# Learned estimates of DFT results for real and hypothetical materials

| formula | space group | case | functional | result |
|---|---|---|---|---|
| Ba2MnInS5 | Cmc21 | (150) surface | ML-RPBE | E_ads(Cl) from RPBE -0.58 eV |
| TbCr2Si2 | I4/mmm, #139 | (101)-oriented surface | ML-RPBE | energy of adsorption of OH (GGA-RPBE) -1.68 eV |
| Fe7Sn | I4/mmm, #139 | (001)-oriented surface | ML-r2SCAN | adsorption energy of OH calculated with the r²SCAN functional -0.64 eV |
| Sc4Se3S2 | C2/m | (310) surface | an ML model of the study of adsorption in HSE06 (starting from r2SCAN's structures) | E_ads(H) from HSE06 0.44 eV |
| YMg5 | P6/mmm, #191 | (10-10)-oriented surface | ML-r2SCAN | adsorption energy of H2O calculated with the r²SCAN functional -0.93 eV |
| BiGaO3 | Cmc21 | (110) surface | ML-RPBE | E_ads(N) from RPBE 2.44 eV |
| AuO3 | P6_3/mmc, #194 | (10-10)-oriented surface | an ML model of the study of adsorption in HSE06 (starting from r2SCAN's structures) | E_ads(H) from HSE06 -1.66 eV |
| MgCoNiAl | F-43m, #216 | (110)-oriented surface | ML-r2SCAN | adsorption energy of H2O calculated with the r²SCAN functional -0.69 eV |
| LaGa3Ge | I4mm, #107 | (112)-oriented surface | ML-r2SCAN | adsorption energy of OH calculated with the r²SCAN functional -0.97 eV |
| TiVB4 | P6/mmm, #191 | (10-12)-oriented surface | ML-RPBE | E_ads(O) from RPBE -1.41 eV |
| PtGa | Pm-3m | (100) surface | ML-RPBE | E_ads(C) from RPBE 3.81 eV |
| Pr5Ga4 | P6_3/mcm, #193 | (10-10)-oriented surface | ML-RPBE | E_ads(H) from RPBE -0.73 eV |
| Mn3Pt3Ga2 | R3m | (11-20) surface | ML-r2SCAN | r2SCAN-calculated fluorine adsorption energy ΔE_F -1.15 eV |
| NiTh2As3 | Immm | (013) surface | an ML model of the study of adsorption in HSE06 (starting from r2SCAN+rVV10's structures) | E_ads(H) from HSE06 -0.59 eV |
| Ta3Nb2Ir | Cmmm | (001) surface | ML-RPBE | E_ads(H) from RPBE -0.87 eV |
| ordered NaSn0.5Ge0.5P | Pmc2_1, #26 | (110)-oriented surface | an ML model of the study of adsorption in HSE06 (starting from r2SCAN+rVV10's structures) | E_ads(S) from HSE06 -0.84 eV |
| ZrScNb7Se38 | Cmcm, #63 | (010)-oriented surface | ML-RPBE | E_ads(O) from RPBE 1.66 eV |
| LaMg2PN4 | C2, #5 | (010)-oriented surface | an ML model of the study of adsorption in HSE06 (starting from r2SCAN's structures) | E_ads(F) from HSE06 -1.46 eV |
| YNi4As2 | P4_2/mnm, #136 | (211)-oriented surface | ML-r2SCAN | r2SCAN-calculated sulfur adsorption energy ΔE_S -2.20 eV |
| Ca4Rh7Bi6 | Im-3m, #229 | (310)-oriented surface | ML-r2SCAN | adsorption energy of CO calculated with the r²SCAN functional -2.40 eV |
| Y2Cd | I4/mmm, #139 | (101)-oriented surface | an ML model of the study of adsorption in HSE06+D4 (starting from r2SCAN's structures) | H* adsorption energy ΔE_ads (hybrid DFT, HSE06+D4) -1.14 eV |
| Ac2AgNi | Fm-3m | (110) surface | ML-RPBE | energy of adsorption of CO (GGA-RPBE) -1.37 eV |
| AgGeF3 | P1, #1 | (20-1)-oriented surface | ML-RPBE | E_ads(N) from RPBE 2.56 eV |
| HgZn17PdSe18 | Pmn2_1, #31 | (010)-oriented surface | ML-RPBE | energy of adsorption of OH (GGA-RPBE) 0.93 eV |